Estimates, from a fitted model

ML-estimated c-axis lattice constant [Å]
Pr₀.₉₈Sb₀.₆₄₈Bi₀.₁₆₂Te₁.₂₁ [P4/nmm, no. 129] = 11.15
Cu₀.₄₅Ag₀.₅InTe₁.₅Se₀.₅ [I4̄2d, no. 122] = 13.64
Ca₄OF₆ [P4₂/nmc, no. 137] = 8.00
Ce₂Pt₂Cd₀.₇Pb₀.₃ [P4/mbm, no. 127] = 4.831
ZnGeCu₂O₄ [I4̄, no. 82] = 9.29
K₃SmFe₃B₁₂S₁₂I [P6₃22, no. 182] = 10.69
KFe₁.₇₉Ni₀.₂₁As₂ [I4/mmm, no. 139] = 14.06
BaEu₂Bi₂O₇ [I4/mmm, no. 139] = 14.90
Li₂V₂ZnS₇ [P4̄2₁m, no. 113] = 8.04
K₃Tb₂Br₉ [R3̄c, no. 167] = 16.28
Nd₄C₂N₄F₅ [P4̄2₁c, no. 114] = 7.27
Li₃DyW₂ [P3̄m1, no. 164] = 7.13
Sc₂SeO₂ [P3̄m1, no. 164] = 7.90
La₃AgGeS₇ [P6₃, no. 173] = 5.93
Na₃Ba₃CaBF₁₄ [R3̄m, no. 166] = 15.15
CdPr₂ZnS₅ [I4/mcm, no. 140] = 13.23